A fitted model's guesses for possibly hypothetical materials (not first-principles results):

| crystal | space group | system | method | remark | result |
|---|---|---|---|---|---|
| SnBeF6 | Cmcm | - | ML-r²SCAN | - | energy spacing of the two uppermost valence bands 0.00 eV |
| SrGeF6 | R-3m | - | ML-r²SCAN | - | density-of-states mass of conduction electrons 0.6 m₀ |
| B2 MgYb | - | - | ML-r²SCAN | - | absorption cross section per unit volume of a small sphere in water from 700 to 1350 nm 6.3 μm²/μm³ |
| CdN2 | P-3m1 | - | ML-r²SCAN+D4 | - | ρ 5.4 g cm⁻³ |
| Zn16Al42Mg6DyCa7 | P2/m | - | ML-r²SCAN | - | ε2^inter(3 eV) 16 |
| AlSc2Ba | P6_3/mmc | - | ML-r²SCAN | - | absorption cross section per unit volume of a small sphere in water from 400 to 700 nm 23 μm²/μm³ |
| Pu2Rb3O7 | I4/mmm | - | ML-r²SCAN shifted to the HSE06 gap | - | ordinary-ray index of refraction at a wavelength of 589 nm 2.4 |
| Ga2O3 | Pbcn | Sb_{Ga} | ML-HSE06 | further charges may be stable | (1+/0) defect level below the bottom of the conduction band 0.7 eV |
| cubic TbNiSb(110)/cubic InAs(110) junction | - | - | ML-r²SCAN+rVV10 with HSE06 band edges | 4f levels left out | barrier height for electrons going from InAs to TbNiSb 0.7 eV |
| In4Ag6Sr | P-6 | - | ML-r²SCAN | - | ρ 8.2 g cm⁻³ |
| CrLi2CsF6 | R3 | - | ML-r²SCAN+U shifted to the HSE06 gap | - | photon energy at which the direct absorption coefficient reaches 1 μm⁻¹ 6.7 eV |
| FrCl | Pm-3m | at 300 K | ML-r²SCAN+rVV10 | - | specific-heat-weighted anharmonic phonon linewidth in percent of frequency 5.6 |
| C13H13ClO4Se | P-1 | - | ML-r²SCAN+rVV10 shifted to the HSE06 gap | - | long-wavelength index of refraction 1.8 |
| BaZrRu2 | Pmma | - | ML-r²SCAN | - | absorption cross section per unit volume of a small sphere in water from 400 to 700 nm 13 μm²/μm³ |
| LiTaO3(10−10)/RuAl(110) interface | - | - | ML-r²SCAN+rVV10 | this method failed a lab check | Wad (capped at 2γ_metal) 1.3 J/m2 |
| Ga2InRu(110) surface | P-42_1m | - | ML-r²SCAN | - | estimated E_gap at the surface 0.1 eV |